In place of calculations or measurements, all entries below give a machine-learned model's estimate of what the named method would yield. Some random noise has been added.

Turning to an extra Pd atom between lattice sites bound to a vacancy whose nearest neighbours include two B in Si (Fd-3m) (remark: all defects neutral), the surrogate HSE06 interstitial trapping energy amounts to 3.8 eV.
The incremental binding energy (separate cluster and interstitial minus the combined complex, all neutral) for Si containing interstitial O attached to a vacancy decorated with two Al on adjacent substitutional sites, according to surrogate HSE06, is 3.1 eV.
For a single Ni interstitial bound to a vacancy whose nearest neighbours include one Mg in germanium (remark: all defects neutral), the interstitial trapping energy expected from surrogate HSE06 is 2.09 eV.
Within the surrogate HSE06 approximation, the defect-defect binding energy for germanium with a single Sn atom replacing Ge sitting right next to one Pd atom in an interstitial position (remark: all defects neutral) takes the value 0.4 eV.
Density functional theory with surrogate HSE06 puts the binding energy for a complex of the Fe interstitial and an interstitial Hf atom at nearest-neighbour separation in Ge (remark: all defects neutral) at 2.1 eV.
The surrogate HSE06 value of the defect binding energy (pair and separate parts all uncharged, positive means bound) for the nearest-neighbour configuration of the In-on-Ge substitution and H at a site normally held by Ge in Ge (Fd-3m) is about 1.0 eV.
Surrogate HSE06 pairing energy (isolated neutral defects minus neutral pair, positive if bound) for Na on the Ge sublattice with Co at an interstitial site as its nearest neighbour in SiGe, ordered as zinc blende (the real alloy is random): about 2.7 eV.
Within surrogate HSE06, the full dissociation energy (cost of separating the cluster into a vacancy and individual dopants, all neutral) for the As2V complex in Ge (Fd-3m) comes to about 3.0 eV.
Method: surrogate HSE06; property: interstitial trapping energy (energy before capture minus energy after, neutral charge states throughout); structure: the Nb interstitial added to a vacant site bordered by four N in substitutional positions in Ge (Fd-3m); value: 3.0 eV.
